A fitted model's guesses (not calculations)

We ran ML-r2SCAN on IrMoTi2Ta2Zr [Ama2] and found that its plasma frequency ωp is 3.48 eV. When GaZn4Sr5 [P4/mmm] is calculated with ML-r2SCAN, the plasma frequency ωp is 4.62 eV. We ran ML-r2SCAN on ScNi2GeP [I4mm] and found that its plasma frequency ωp is 4.57 eV. We ran ML-r2SCAN on La4GaSb3RuPt [P1] and found that its plasma frequency ωp is 1.21 eV. We ran ML-r²SCAN+rVV10 on Si3Ta8 [P-1] and found that its plasma frequency ωp is 2.56 eV. When LiSbSe2 [I41/amd] is calculated with ML-r²SCAN+rVV10, the plasma frequency ωp is 1.90 eV. When Pt2Er3Si4 [C2/m] is calculated with ML-r2SCAN, the plasma frequency ωp is 3.47 eV. We ran ML-r²SCAN, from the Fermi surface on Ge3SbFe8 [Immm] and found that its ⟨ħω_p⟩ is 3.73 eV. When Nd2LiS8Se2 [P-4m2] is calculated with ML-r²SCAN, from the Fermi surface, the ⟨ħω_p⟩ is 4.40 eV. When AuPd2Sc5 [I4/mcm] is calculated with ML-r2SCAN, the plasma frequency ωp is 2.03 eV. When Mo2WTa2Ti4 [P-1] is calculated with ML-r2SCAN, the plasma frequency ωp is 3.81 eV. We ran ML-r2SCAN on MnZrFe2 [Fm-3m] and found that its plasma frequency ωp is 4.17 eV.